{"formula": "Ba2Mg2Nb2Ga3S12", "sg": "P21/m", "xc": "ML-r2SCAN+rVV10", "electron effective mass [mₑ]": 3}
{"formula": "a-Si0.59P0.25Zn0.11Zr0.05O2.015", "xc": "ML-r2SCAN+rVV10", "remark": "a learned potential made the glass", "Young's modulus [GPa]": 60}
{"formula": "In0.0625Ga0.9375As0.5P0.5/Al0.4375In0.5625As heterojunction, (001) orientation, at the in-plane lattice constant of GaAs", "xc": "ML-HSE06 + spin-orbit coupling", "remark": "this method failed a lab check", "CBO (In0.5625Al0.4375As − In0.0625Ga0.9375As0.5P0.5) [eV]": -0.2}
{"formula": "Hf2Se3S", "sg": "P-3m1", "xc": "ML-r2SCAN", "remark": "without LO-TO splitting", "highest optical phonon frequency at Γ [cm⁻¹]": 283}